ML-r2SCAN predicts that Ce$_{2}$SnGe$_{2}$ (space group P4/mbm, tetragonal) has a resistivity times mean free path of 27 ×10⁻¹⁶ Ω m².

ML-r2SCAN predicts that Mg4Zr9Ti6Ga20Cu6 (space group P4/mmm) has a resistivity times mean free path of 28 ×10⁻¹⁶ Ω m².

ML-r²SCAN+rVV10 gives Sr$_{3}$Au$_{2}$Bi$_{2}$ (space group C2/m, monoclinic) a resistivity times mean free path of 30 ×10⁻¹⁶ Ω m².

ML-r2SCAN gives Y$_{3}$ScMg$_{12}$ (space group P4/mmm, tetragonal) a resistivity times mean free path of 14 ×10⁻¹⁶ Ω m².

ML-r2SCAN gives CaYCo$_{4}$ (space group F-43m, cubic) a resistivity times mean free path of 13 ×10⁻¹⁶ Ω m².

ML-r2SCAN gives Sc6Ru5Sn (space group Immm) a resistivity times mean free path of 20 ×10⁻¹⁶ Ω m².

ML-r2SCAN gives Zr$_{3}$Fe$_{20}$P$_{6}$ (space group Fm-3m, cubic) a resistivity times mean free path of 27 ×10⁻¹⁶ Ω m².

ML-r2SCAN predicts that Nb$_{5}$Ru$_{6}$Cu (space group Immm, orthorhombic) has a resistivity times mean free path of 18 ×10⁻¹⁶ Ω m².

ML-r2SCAN predicts that Rh$_{3}$As$_{2}$S$_{2}$ (space group C2/m, monoclinic) has a resistivity times mean free path of 34 ×10⁻¹⁶ Ω m².

ML-r2SCAN predicts that orthorhombic ruthenium diboride has a resistivity times mean free path of 19 ×10⁻¹⁶ Ω m².

ML-r2SCAN predicts that YRu2Si2 (space group I4/mmm) has a resistivity times mean free path of 14 ×10⁻¹⁶ Ω m².

ML-r2SCAN gives CaLaRh$_{4}$Pd$_{4}$ (space group P4/mmm, tetragonal) a resistivity times mean free path of 13 ×10⁻¹⁶ Ω m².

ML-r2SCAN predicts that Mn$_{8}$Pd$_{2}$Zn (space group C2/m, monoclinic) has a resistivity times mean free path of 24 ×10⁻¹⁶ Ω m².

ML-r2SCAN gives Zn$_{2}$MgHf (space group P4/mmm, tetragonal) a resistivity times mean free path of 12 ×10⁻¹⁶ Ω m².

ML-r2SCAN predicts that Y$_{3}$S$_{2}$ (space group R-3c, rhombohedral) has a resistivity times mean free path of 28 ×10⁻¹⁶ Ω m².

ML-r2SCAN gives BaPN (space group P4/mmm, tetragonal) a resistivity times mean free path of 25 ×10⁻¹⁶ Ω m².